A fitted model's guesses for known or invented materials (not first-principles results)

LaB6(111) [Pm-3m]/MgBr2(0001) [P-3m1] stack, coincidence cell 2 by ML-r²SCAN+rVV10 (remark: this method failed a lab check) → work of separation 0.26 J/m²
Ni(P) alloy at 550 K by ML-DFT-r2SCAN → free energy of segregation to grain boundaries -1.05 eV
Sr2ZnBiP (#36) by ML-DFT-HSE06 → predicted band gap 0.55 eV
SrY2O4(001) [Pnma]/CuGaSe2(110) [I-42d] stack by ML-r²SCAN+rVV10 (remark: this method failed a lab check) → work of separation 0.84 J/m²
ML GaSe contacted by TiTe2 by ML-r²SCAN+rVV10 → unrelaxed work of separation 0.25 J/m²
amorphous titanium-calcium-lanthanum-tungsten (41 at.% Ti, 37 at.% Ca, 11 at.% La and 11 at.% W) by ML-DFT-r2SCAN (remark: a learned potential made the glass) → formation energy 0.29 eV/atom
ThGe3Te6 (#2), temperature: 300 by ML-r²SCAN+rVV10 → mean lattice thermal conductivity with one isotope of each element at 300 K by the Boltzmann equation in r2SCAN 0.70 W/(m K)
HfNiGe2(111) (#129) by ML-DFT-r2SCAN → work function 4.44 eV
Au5Ga2Ge2 (#12) by ML-DFT-r2SCAN → plasma frequency 5.20 eV
stack of two ScSiTe3 monolayers by ML-r²SCAN+rVV10 (remark: this method failed a lab check) → work of separation 0.267 J/m²
Sn(100) on Hf-terminated orthorhombic perovskite-structured SrHfO3(010) by ML-r²SCAN+rVV10 with HSE06 band edges → electron barrier 2.28 eV
amorphous germanium-arsenic-selenium (38 at.% Ge, 19 at.% As and 43 at.% Se) by ML-r²SCAN+D3 (remark: a learned potential made the glass) → formation energy -0.08 eV/atom
amorphous Zn16.9Sn15Si5.1Ga2.4O60.6 by ML-DFT-r2SCAN (remark: a learned potential made the glass) → static dielectric constant 12.7
Tm2Cd(111) (#62) by ML-r²SCAN+rVV10 → work function 3.33 eV
manganese(II) molybdate(010) (#13) by ML-r²SCAN+U → surface energy 0.51 J/m²
Ni3Al2 (#47) by ML-DFT-r2SCAN → shear modulus 78 GPa